| crystal | symmetry | system | theory | remark | result |
|---|---|---|---|---|---|
| bilayer Ti₂PTe₂ | - | - | ML-r²SCAN+rVV10 | this method failed a lab check | ideal work of separation 0.37 J/m^2 |
| Ru3Al on amorphous ZrO2 with 2 O/nm² between them | - | - | ML-r2SCAN meta-GGA | a learned potential made the glass | unrelaxed Wad 2.5 J/m^2 |
| Zr₇WMo₈O₃₂ | I-42m | - | ML-r²SCAN+U | - | hole effective mass 4 mₑ |
| amorphous Ge52B31La14Fe3 oxide | - | - | ML-r2SCAN meta-GGA | a learned potential made the glass | static k value 8 |
| Nb4Sn2C | Pbam | - | ML-r2SCAN meta-GGA | without LO-TO splitting | top zone-centre optical mode 651 cm⁻¹ |
| La₃Rh | P4/mmm | - | ML-r²SCAN+rVV10 | - | estimated band gap 0.0 eV |
| BaO₂(001)/RuTe₂(110) interface | - | - | ML-r²SCAN+rVV10 with HSE06 band edges | - | valence band offset of BaO₂ with respect to RuTe₂ -0.5 eV |
| Zn₂Co₃Si₂Rh₃(110) slab | P422 | - | ML-r2SCAN meta-GGA | - | E_vac − EF 4.6 eV |
| melt-quenched amorphous Ge₂₉As₁₇Te₅₄ | - | - | ML-r²SCAN+D3 | a learned potential made the glass | formation energy per atom (ΔEf) 0.1 eV/atom |
| Ti4SnON2 | P-6m2 | - | ML-r2SCAN meta-GGA | - | estimated band gap 0.0 eV |
| amorphous Al66Hf21Co13 oxynitride with 44% N | - | - | ML-r²SCAN+rVV10 | a learned potential made the glass | density 5.3 g/cm³ |
| CuB₂Rh₇(001) slab | Cmcm | - | ML-BEEF-vdW, on RPBE's structures | - | adsorption energy ΔE_H calculated with the BEEF-vdW functional -0.4 eV |
| Li₂HfFe₂Cu₇O₁₆ | F-43m | - | ML-r²SCAN+U | without LO-TO splitting | top zone-centre optical mode 671 cm⁻¹ |
| RuSn2F12 | P-1 | (001) surface | ML-r²SCAN+U+rVV10 | - | surface energy per unit area 0.2 J/m^2 |
| Ni₂B/c-BN(110) Schottky junction | - | - | ML-r2SCAN meta-GGA | - | interface energy 4.1 J/m^2 |
| Tc₃Ti/ZrO₂ interface, interfacial oxygen 4.5 nm⁻² | - | - | ML-r2SCAN meta-GGA | a learned potential made the glass | unrelaxed Wad 3.5 J/m^2 |